{"formula": "CaO(110) covered by Zn(0001)", "xc": "ML-r2SCAN+rVV10 with HSE06 band edges", "Schottky barrier to the conduction band [eV]": 1.9}
{"formula": "amorphous yttrium silicon scandium oxynitride (Y0.55Si0.35Sc0.1O1.346N0.219)", "xc": "ML-r2SCAN", "remark": "a learned potential made the glass", "formation energy E_f [eV atom⁻¹]": -3.2}
{"formula": "AlAs1−xSbx (x = 0.375)–InxGa1−xAs (x = 0.375) heterointerface (substrate: InP(001))", "xc": "ML-HSE06 + SOC", "remark": "this method failed a lab check", "valence band discontinuity ΔEv (positive if higher in the first layer) [eV]": -0.1}
{"formula": "C in Pd at 600 K", "xc": "ML-r2SCAN", "free energy of grain boundary segregation [eV]": -0.2}
{"formula": "chalcopyrite BeGeN2(110) slab", "case": "from the bulk band edges", "xc": "ML-r2SCAN", "ionization potential [eV]": 6.5}
{"formula": "AgPO3", "sg": "Cm", "case": "(010) surface, from the bulk band edges", "xc": "ML-HSE06", "ionization potential [eV]": 8.0}
{"formula": "PrCo6Si10Ni2Ag2", "sg": "Pmn21", "xc": "ML-r2SCAN", "room-temperature resistivity [μΩ-cm]": 25}
{"formula": "Pnma LaScO3(100) on P63mc GaN(10-10), fit 2", "xc": "ML-r2SCAN+rVV10 with HSE06 band edges", "valence band discontinuity ΔEv (positive if higher in the film) [eV]": -1.5}
{"formula": "ordered ZnAs0.875Sb0.125", "sg": "F-43m", "case": "neutral antimony-site vacancy, Sb-rich", "xc": "ML-r2SCAN", "ΔEf [eV]": 2.2}
{"formula": "KNa2VCl6", "sg": "P1", "xc": "ML-r2SCAN+U+rVV10", "effective mass of holes [mₑ]": 17}
{"formula": "V2C contact on diamond(111)", "xc": "ML-r2SCAN", "interfacial energy σ [J/m2]": 3.8}
{"formula": "a-Sb0.54Te0.22S0.13Si0.11", "xc": "ML-HSE06", "remark": "a learned potential made the glass", "estimated bandgap without tail states [eV]": 1.4}
{"formula": "Ba2Ti4O9F2", "sg": "C2/m", "case": "oxygen-site chlorine", "xc": "ML-HSE06", "remark": "further charges may be stable", "(+/0) charge transition level above the VBM [eV]": 3.6}
{"formula": "a-InGaAlOx (In:Ga:Al = 58:32:10)", "xc": "ML-r2SCAN+rVV10", "remark": "a learned potential made the glass", "ΔEf [eV atom⁻¹]": -2.0}
{"formula": "BaAg6Zn6(001) slab", "sg": "I4/mmm", "xc": "ML-r2SCAN", "E_surf [J/m2]": 0.8}
{"formula": "a-Al0.61Ca0.39Ox", "xc": "ML-r2SCAN", "remark": "a learned potential made the glass", "static relative permittivity": 10}
{"formula": "MgRh2O4(100) (Fd-3m) on a TiO2(110) (P42/mnm) substrate", "xc": "ML-r2SCAN+rVV10 with HSE06 band edges", "valence band discontinuity ΔEv (positive if higher in the film) [eV]": 1.0}
{"formula": "a-Hf0.4Al0.36In0.24Ox", "xc": "ML-r2SCAN with HSE06's shift", "remark": "a learned potential made the glass; this method failed a lab check", "estimated Tauc bandgap Eg [eV]": 4.4}
{"formula": "FeSc3O6", "sg": "Ia-3", "xc": "ML-PBEsol+U", "static εr": 21}
{"formula": "Sr6ZrO8", "sg": "Fm-3m", "case": "Nb on Zr's site", "xc": "ML-HSE06", "remark": "further charges may be stable", "(+/0) charge transition level above the VBM [eV]": 4.4}
{"formula": "KLaMgBr6", "sg": "P-31c", "xc": "ML-r2SCAN", "me* [mₑ]": 33}
{"formula": "Ba2Li3Tc2O12", "sg": "Imma", "xc": "ML-r2SCAN+rVV10", "G [GPa]": 37}
{"formula": "amorphous Y36Si36Sc28 oxynitride with 25% N", "xc": "an ML model of a learned potential", "mass density (ρ) [g/cc]": 4.0}
{"formula": "K0.88Ag0.07Nb0.05 metallic glass", "xc": "ML-r2SCAN+rVV10", "remark": "a learned potential made the glass", "Young modulus [GPa]": 15}
{"formula": "Ba2ZnS3", "sg": "Pnma", "case": "vacancy-mediated zinc self-diffusion, ion charge: 2, path: the easiest", "xc": "ML-r2SCAN on a learned potential's paths", "activation energy for migration [eV]": 1.8}
{"formula": "Ni0.81Si0.08Ta0.06P0.05 metallic glass", "xc": "ML-r2SCAN", "remark": "a learned potential made the glass", "ΔEf [eV atom⁻¹]": -0.2}
{"formula": "ZnVMoO4", "sg": "C2/c", "xc": "ML-r2SCAN+U", "remark": "without LO-TO splitting", "maximum zone-center phonon frequency (no LO-TO splitting) [cm^-1]": 650}
{"formula": "a-Ti0.73Al0.25Ge0.02Ox", "xc": "ML-r2SCAN with HSE06's shift", "remark": "a learned potential made the glass; this method failed a lab check", "estimated Tauc bandgap Eg [eV]": 4.1}
{"formula": "Tl2ZnBr3Cl", "sg": "P63", "case": "at 300 K", "xc": "ML-r2SCAN+rVV10", "isotopically pure κph [W/mK]": 0.26}
{"formula": "Na2Hf10InN10", "sg": "Pmm2", "case": "(001) surface", "xc": "ML-r2SCAN", "work function [eV]": 2.7}
{"formula": "KHfP2HSe9", "sg": "P-31c", "xc": "ML-r2SCAN+rVV10", "formation enthalpy [eV atom⁻¹]": -0.6}
{"formula": "PbHfO3–K0.5Ag0.5Ta0.75Sb0.25O3 heterointerface (substrate: PbTiO3(001))", "xc": "an ML model of a dielectric-dependent hybrid + SOC", "remark": "this method failed a lab check", "conduction band discontinuity ΔEc (positive if higher in the second layer) [eV]": -0.2}